Estimated by a model fitted to DFT

compound; space group; system; method; result
alpha-quartz SiO2; P3221; O interstitial with substitutional Te on the O site as its nearest neighbour; estimated HSE06; binding energy (positive if they attract) (Te_O(0) + O_i(0) → Te_O–O_i(0)) 2.91 eV
rhombohedral LaAlO3; R-3c; Cu interstitial directly beside one Si atom in place of a host Al atom; surrogate HSE06; binding energy with pair and constituents neutral 1.06 eV
CuAu-I ordered InGaAs2; -; nearest-neighbor pair of a Fe_i interstitial and substitutional P on the As sublattice, an ordered alloy; surrogate HSE06; Fermi-level-dependent binding energy at the conduction band's bottom 0.1 eV
wurtzite GaN; -; substitutional Na on the Ga site and the Ni interstitial on neighbouring sites; ML-estimated HSE06; binding energy (positive if they attract) (Na_Ga(-2) + Ni_i(0) → Na_Ga–Ni_i(-2)) 0.69 eV
Si-I; -; complex of Zr replacing a Si atom and a H interstitial; ML-estimated HSE06; binding energy for Zr_Si(0) + H_i(-1) → Zr_Si–H_i(-1) 0.61 eV
wurtzite AlN; -; nearest-neighbor pair of a Ca atom occupying an Al site and an Al atom occupying a N site; ML-estimated HSE06; reaction energy gain for Al_N(-2) + Ca_Al(-1) → Al_N–Ca_Al(-3) -0.85 eV
zinc-blende AlAs; -; Fe substituting for Al adjacent to Be on the Al sublattice; estimated HSE06; energy released by the reaction Be_Al(-1) + Fe_Al(-1) → Be_Al–Fe_Al(-2) -0.35 eV
diamond-cubic Ge; -; nearest-neighbor pair of a carbon atom occupying a germanium site and beryllium replacing a germanium atom; estimated HSE06; binding energy (positive if they attract) (between neutral defects) 0.05 eV
β-Ga2O3; -; S_O-Cl_i pair; ML-predicted HSE06; equilibrium binding energy at mid-gap 0.29 eV
wurtzite BeO; -; one H atom in an interstitial position next to Co at an interstitial site; estimated HSE06; binding energy (attraction positive) for Co_i(+1) + H_i(-1) → Co_i–H_i(0) 1.51 eV
cubic GaP; -; substitutional Y on the Ga site directly beside Ge substituting for Ga; estimated HSE06; binding energy associated with Ge_Ga(+1) + Y_Ga(0) → Ge_Ga–Y_Ga(+1) 0.06 eV
zinc-blende SiGe; -; Ga on Si's site next to O on Ge's site, an ordered alloy; estimated HSE06; binding energy associated with Ga_Si(-1) + O_Ge(+2) → Ga_Si–O_Ge(+1) 1.39 eV
zinc-blende ZnS; -; complex of a tantalum atom occupying a zinc site and a zinc interstitial; ML-HSE06; fixed-charge binding energy (q = -1) 0.99 eV
4H-SiC; -; nearest-neighbor pair of a F interstitial and Ti replacing a C atom; surrogate HSE06; binding energy in the neutral charge state 2.46 eV
bulk hexagonal BN; -; Hf on the B sublattice with the O interstitial as its nearest neighbour; estimated HSE06; binding energy (positive if they attract) (between neutral defects) 3.26 eV
InGaZnO4; P2/m; Be on the Zn site paired with a Sr atom occupying a Ga site, an ordered alloy; surrogate HSE06; binding energy (attraction positive) for Be_Zn(0) + Sr_Ga(-1) → Be_Zn–Sr_Ga(-1) 0.35 eV